Surrogate-model predictions

* hexagonal Na3P(0001) deposited on chalcopyrite-type CuPN2(100): ML-estimated r2SCAN+rVV10 work of separation W_sep 2.28 J/m²
* delafossite PtCoO2(01-12) deposited on tetragonal ZnGeAs2(101): ML-estimated r2SCAN+rVV10 (remark: this method failed a lab check: work of separation) work of separation W_sep 0.82 J/m²
* cubic YSb(100) deposited on β-DyH2(111): ML-estimated r2SCAN+rVV10 work of separation W_sep 1.23 J/m²
* tetragonal CuAl2(101) deposited on cubic FeRh(100): ML-estimated r2SCAN+rVV10 work of separation W_sep 3.42 J/m²